{"formula": "SnSe(010) (Cmcm)/tetragonal CaHI(001) interface, coincidence cell 2", "xc": "ML-r²SCAN+rVV10", "remark": "this method failed a lab check", "ideal work of separation [J m⁻²]": 0.25}
{"formula": "trigonal SiO2(10-11)/rhombohedral Sb2Te3(0001) interface", "xc": "ML-r²SCAN+rVV10", "remark": "this method failed a lab check", "ideal work of separation [J m⁻²]": 0.77}
{"formula": "hexagonal BeO(10-10)/half-Heusler NdPdBi(100) interface", "xc": "ML-r²SCAN+rVV10", "remark": "this method failed a lab check", "ideal work of separation [J m⁻²]": 0.73}
{"formula": "rhombohedral MoS2(0001)/hexagonal BaAgSb(0001) interface", "xc": "ML-r²SCAN+rVV10", "remark": "this method failed a lab check", "ideal work of separation [J m⁻²]": 0.59}
{"formula": "Pm-3m Ni3Ge(110) on P42/n Ag4SiO4(101)", "xc": "ML-r²SCAN+rVV10", "remark": "this method failed a lab check", "ideal work of separation [J m⁻²]": 2.68}
{"formula": "orthorhombic Ca2Si(001)/cubic Si(110) interface, coincidence cell 3", "xc": "ML-r²SCAN+rVV10", "remark": "this method failed a lab check", "ideal work of separation [J m⁻²]": 1.92}
{"formula": "cubic La2Hf2O7(110)/cubic AlAs(110) interface", "xc": "ML-r²SCAN+rVV10", "remark": "this method failed a lab check", "ideal work of separation [J m⁻²]": 1.02}
{"formula": "Cmce Ga(001) on Pnma NiSi(001)", "xc": "ML-r²SCAN+rVV10", "remark": "this method failed a lab check", "ideal work of separation [J m⁻²]": 2.23}
{"formula": "Pm-3m ThTe(110) on I-42d CuGaS2(110)", "xc": "ML-r²SCAN+rVV10", "remark": "this method failed a lab check", "ideal work of separation [J m⁻²]": 1.58}
{"formula": "cubic AlSb(110)/hexagonal Sm(0001) interface, coincidence cell 2", "xc": "ML-r²SCAN+rVV10", "remark": "this method failed a lab check", "ideal work of separation [J m⁻²]": 2.02}
{"formula": "cubic TiC(100)/γ-Mg2GeO4(110) interface", "xc": "ML-r²SCAN+rVV10", "remark": "this method failed a lab check", "ideal work of separation [J m⁻²]": 1.41}
{"formula": "orthorhombic Pd2B(101)/cubic TiN(100) interface", "xc": "ML-r²SCAN+rVV10", "remark": "this method failed a lab check", "ideal work of separation [J m⁻²]": 1.89}
{"formula": "R-3m RbErO2(0001) on Ibam Ba2ZnSb2(110)", "xc": "ML-r²SCAN+rVV10", "remark": "this method failed a lab check", "ideal work of separation [J m⁻²]": 0.44}
{"formula": "P6/mmm La10Si8O3(10-10) on P21/c La2SiO5(010)", "xc": "ML-r²SCAN+rVV10", "remark": "this method failed a lab check", "ideal work of separation [J m⁻²]": 1.13}
{"formula": "P42/mnm GeO2(100) on C2/m Nb2Se(001)", "xc": "ML-r²SCAN+rVV10", "remark": "this method failed a lab check", "ideal work of separation [J m⁻²]": 1.07}
{"formula": "α-Th(111)/orthorhombic GeS(100) interface", "xc": "ML-r²SCAN+rVV10", "remark": "this method failed a lab check", "ideal work of separation [J m⁻²]": 2.04}